Estimates from a network trained on simulations for real and hypothetical materials (not calculations):

Within ML-DFT-PBEsol, hexagonal NdAuTa (space group P-62m, No. 189) (remark: 4f levels left out) is found to have a predicted band gap of 0.00 eV.